Surrogate-model predictions

bulk 2H-WSe2, Mg on W's site next to Ta on W's site by ML-predicted HSE06 => reaction energy gain for Mg_W(0) + Ta_W(-1) → Mg_W–Ta_W(-1) 0.3 eV
hexagonal GaN, complex of C at a Ga site and an extra, interstitial Ga atom by ML-predicted HSE06 (remark: shallow levels aren't counted) => +4/+2 thermodynamic level (from VBM) 0.95 eV
GaSb-I, Ti_Ga substitutional defect next to a vacancy on the Sb sublattice by estimated HSE06 => binding energy (positive if they attract) (Ti_Ga(+1) + v_Sb(+1) → Ti_Ga–v_Sb(+2)) 0.16 eV
SrTiO3, Nb(i)(+5), tetragonal by surrogate r2SCAN => activation energy for migration 3.14 eV
cuprite (Cu2O), Be_Cu-K_Cu complex by surrogate HSE06 => binding energy, neutral complex from neutral partners 0.47 eV
bulk 2H-MoS2, calcium on the molybdenum site paired with a fluorine interstitial by surrogate HSE06 (remark: shallow levels aren't counted) => transition level for -1/-2 relative to the VBM 0.84 eV
SiC (P63mc), +2 state of mobile interstitial Mn, 4H by estimated r2SCAN => diffusion barrier 2.88 eV
ZrO2, interstitial Na [+1], monoclinic by surrogate HSE06 => diffusion barrier 2.3 eV
C (Fd-3m), Cu on the C site paired with a C vacancy with charge +1, diamond-cubic by surrogate HSE06 => migration energy 6.93 eV
alpha-quartz SiO2 (P3221), Na on the Si site beside substitutional As on the Si sublattice by surrogate HSE06 (remark: shallow levels aren't counted) => transition level above valence band (+2/+1) 0.52 eV
c-Si, Cr_i interstitial beside Cr at a Si site by surrogate HSE06 (remark: shallow levels aren't counted) => ε(+1/0) above the valence band maximum 1.09 eV
wurtzite ZnO, N occupying one O site directly beside substitutional Si on the O site by ML-predicted HSE06 (remark: shallow levels aren't counted) => thermodynamic +4/+3 level above the valence band 0.15 eV
θ-Al2O3, Hf-on-Al substitution paired with B on the Al sublattice at nearest-neighbour distance by surrogate HSE06 => Fermi-level-dependent binding energy at the valence band's top -0.21 eV
monoclinic HfO2 (P21/c), 1NN complex of La on the Hf sublattice with the Mn_i defect by ML-HSE06 (remark: shallow levels aren't counted) => location of ε(+1/0) above the valence band edge 2.97 eV
zinc-blende SiGe (F-43m), nearest-neighbor pair of N in place of one Si atom and substitutional Mg on the Ge sublattice, an ordered alloy by ML-HSE06 (remark: shallow levels aren't counted) => +1/-1 charge-state transition energy above the VBM 0.04 eV
In0.5Ga0.5As, with In and Ga in alternate (001) planes (the real alloy is mostly random), one Zr atom in place of a host In atom in the first coordination shell of Mo at a site normally held by In by ML-predicted HSE06 => binding energy with pair and constituents neutral 0.04 eV
w-AlN, one Se atom in place of a host N atom paired with Y on the Al sublattice at nearest-neighbour distance by surrogate HSE06 => complex binding energy, Se_N(0) + Y_Al(0) + e⁻ → Se_N–Y_Al(-1) 0.32 eV
zircon, ZrSiO4, interstitial Ni atoms, q = +3 by estimated r2SCAN => migration energy 0.6 eV
hexagonal La2O3 (P-3m1), nearest-neighbour pair of Zr substituting for La and P occupying one O site by ML-HSE06 => charge-conserving binding energy for P_O(+1) + Zr_La(+1) → P_O–Zr_La(+2) 0.8 eV
bixbyite In2O3, extra Be atom between lattice sites and the Cu interstitial side by side by estimated HSE06 => stabilization energy of the pair in Be_i(+2) + Cu_i(+1) → Be_i–Cu_i(+3) -0.45 eV
zinc-blende AlAs (F-43m), Cl on As's site next to Mg on Al's site by surrogate HSE06 (remark: shallow levels aren't counted) => ε(+1/0) − E_V 1.71 eV
InP (F-43m), -5 state of substitutional K on the In sublattice diffusing with a In vacancy, zinc-blende by ML-predicted HSE06 => diffusion barrier 2.18 eV
GaP (F-43m), diffusing Sn interstitials [0], zinc-blende by surrogate r2SCAN => kinetic barrier to long-range diffusion 0.91 eV
BeO (P63mc), vanadium migration by the interstitial mechanism, wurtzite, charge +3 by ML-estimated HSE06 => migration barrier 1.83 eV